CuCoO3 (R-3) by ML-r2SCAN+U shifted to the HSE06 gap → birefringence at long wavelengths 0.044
CaCd2At6 (C2/m) by ML-r2SCAN+rVV10 shifted to the HSE06 gap → birefringence at long wavelengths 0.030
SO3 (P21/c) by ML-r2SCAN shifted to the HSE06 gap → birefringence at long wavelengths 0.051
Rb3EuF7 (Cm) by ML-r2SCAN shifted to the HSE06 gap → birefringence at long wavelengths 0.205
Rb2TeCl4 (I4/mmm) by ML-r2SCAN+rVV10 shifted to the HSE06 gap → birefringence at long wavelengths 0.34
AcScO3 (Pnma) by ML-r2SCAN+rVV10 shifted to the HSE06 gap → birefringence at long wavelengths 0.0217
MgAuF5 (P-1) by ML-r2SCAN shifted to the HSE06 gap → birefringence at long wavelengths 0.203
Cs3Sr3UTe8 (C2) by ML-r2SCAN+rVV10 shifted to the HSE06 gap → birefringence at long wavelengths 0.200
Rb3K2InBr6 (C2/m) by ML-r2SCAN+rVV10 shifted to the HSE06 gap → birefringence at long wavelengths 0.0050
AgIn6Ti16Se32 (R3m) by ML-r2SCAN shifted to the HSE06 gap → birefringence at long wavelengths 0.102
Na2YbWO4(VO4) (Ibca) by ML-r2SCAN shifted to the HSE06 gap → birefringence at long wavelengths 0.033
Sr(AsF6)Cl (P1) by ML-r2SCAN+rVV10 shifted to the HSE06 gap → birefringence at long wavelengths 0.078
NaYGe2O6 (C2/c) by ML-r2SCAN shifted to the HSE06 gap → birefringence at long wavelengths 0.031
CaSrNi4V4O16 (P-1) by ML-r2SCAN+U shifted to the HSE06 gap → birefringence at long wavelengths 0.043
Na3Ba2AcSe6 (C2/m) by ML-r2SCAN+rVV10 shifted to the HSE06 gap → birefringence at long wavelengths 0.147
BaMgWF7 (P21/c) by ML-r2SCAN+U shifted to the HSE06 gap → birefringence at long wavelengths 0.0091
CuScAlO4 (P2/c) by ML-r2SCAN shifted to the HSE06 gap → birefringence at long wavelengths 0.159
Cs2K2ZrPb2Cl12 (Pc) by ML-r2SCAN+rVV10 shifted to the HSE06 gap → birefringence at long wavelengths 0.0158
C13H10N2O6S (P-1) by ML-r2SCAN+rVV10 shifted to the HSE06 gap → birefringence at long wavelengths 0.45
ZnBeO2 (Pna21) by ML-r2SCAN shifted to the HSE06 gap → birefringence at long wavelengths 0.0158
C20H25PO4 (P1) by ML-r2SCAN+rVV10 shifted to the HSE06 gap → birefringence at long wavelengths 0.143
Ra2DyCu2TaO8 (P4/mmm) by ML-r2SCAN shifted to the HSE06 gap → birefringence at long wavelengths 0.28
PbBiVO5 (C2/m) by ML-r2SCAN shifted to the HSE06 gap → birefringence at long wavelengths 0.081
Sr3OTe2 (Pnma) by ML-r2SCAN+rVV10 shifted to the HSE06 gap → birefringence at long wavelengths 0.050